Neural-network predictions for possibly hypothetical materials

Task: estimate the ML-DFT (r2SCAN) result for RuPd3 (space group Pm-3m) (remark: without LO-TO splitting).
Answer: highest Γ-point phonon frequency 206 cm-1

Task: estimate the ML-r2SCAN+rVV10 result for the (110) face of AgCdInSe₃ (space group I-42d).
Answer: E_vac − E_VBM 5.86 eV

Q: What does ML-r2SCAN+rVV10 give for the (112) face of Sr₃Mg₉In₄Se₁₆Cl₄ (space group I4/mcm) (from the bulk band edges)?
A: The E_vac − E_VBM is 5.95 eV.

Task: estimate the ML-DFT (r2SCAN) result for Ti18Al3V3In9Au2 (space group Pm).
Answer: elastic shear modulus 54 GPa

Q: What does ML-DFT (r2SCAN) give for a Ta₃Si/a-HfO₂ stack (remark: a learned potential made the glass; this method failed a lab check)?
A: The effective gate work function φm,eff is 3.80 eV.

Q: What does ML-r2SCAN+rVV10 with HSE06 band edges give for CuAu(101)/Al₂O₃(01−12) (corundum structure)?
A: The n-type barrier height is 4.38 eV.

Task: estimate the ML-r2SCAN on a learned potential's paths result for S diffusing interstitially in AlHf₄N₂S (space group P-6m2) (path: the easiest).
Answer: activation energy for migration 1.47 eV

Task: estimate the ML-r2SCAN+rVV10 result for amorphous Se63Ti37 oxide (remark: a learned potential made the glass).
Answer: modulus of elasticity 52.2 GPa

Task: estimate the ML-r2SCAN+U result for CaTiO₃ (calcium titanium trioxide) (space group P2₁/m).
Answer: CBM effective mass 3.6 m₀

Task: estimate the ML-HSE06+D3 result for Si₂Te (space group P6₃/mmc).
Answer: estimated band gap 0.00 eV

Q: What does ML-DFT (r2SCAN) give for the (211) face of MoFeGe (space group F-43m)?
A: The γ_surf is 2.75 J/m^2.

Q: What does ML-DFT (r2SCAN) give for the (110) surface of YAg4Al (space group Cmmm)?
A: The work function is 4.07 eV.